Estimated by a model fitted to DFT

surrogate r2SCAN+rVV10 run on Au(111) on IrSi(011) (MnP structure) (remark: this method has passed no lab check, and failed one on pairs that react) finished: work of separation = 2.4 J/m²
surrogate r2SCAN+rVV10 run on Ag(001) on GaPO4(01−12) (berlinite structure) (remark: this method failed a lab check: a work of adhesion's change between two substrates) finished: work of separation = 0.5 J/m²
surrogate r2SCAN+rVV10 run on film of orthorhombic SrRuO₃(010) on body-centered tetragonal In(101) finished: work of separation = 1.7 J/m²
surrogate r2SCAN+rVV10 run on Cmcm TaB(111) on R-3c LaAlO3(11-20) (remark: this method failed a lab check: work of separation) finished: work of separation = 2.3 J/m²